Estimated by a model fitted to DFT

With surrogate r2SCAN+rVV10, we obtain for Fd-3m Ge(100) on Pca21 CoAsS(100) a work of interfacial separation of 1.73 J m⁻².
Calculations on Fm-3m Ca(111) on I-42d CuInSe2(101) with surrogate r2SCAN+rVV10 (remark: this method failed a lab check: work of separation) yield a work of interfacial separation of 1.97 J m⁻².
Calculations on Fm-3m Al(111) on Fm-3m Rb2Te(111) with surrogate r2SCAN+rVV10 (remark: this method failed a lab check: work of separation) yield a work of interfacial separation of 0.27 J m⁻².
With surrogate r2SCAN+rVV10, we obtain for the La(111)–AlF3(11−20) interface (remark: this method failed a lab check: a work of adhesion's change between two substrates) a work of separation (WoS) of 0.77 J m⁻².
With surrogate r2SCAN+rVV10, we obtain for P63/mmc Ru(0001) on Fm-3m Cs2ZrCl6(111) (remark: this method failed a lab check: work of separation) a work of interfacial separation of 0.46 J m⁻².
Calculations on the Sr(111)–β-silicon nitride-structured Si3N4(10−10) interface with surrogate r2SCAN+rVV10 (remark: this method failed its lab check) yield a work of separation (WoS) of 1.42 J m⁻².
With surrogate r2SCAN+rVV10, we obtain for P4/mmm FePd(001) on P-3m1 ZrSe2(0001) (remark: this method failed a lab check: work of separation) a work of interfacial separation of 1.69 J m⁻².
Calculations on C2/c BiVO4(010) on P-421m AgYTe2(001) with surrogate r2SCAN+rVV10 yield a work of interfacial separation of 0.93 J m⁻².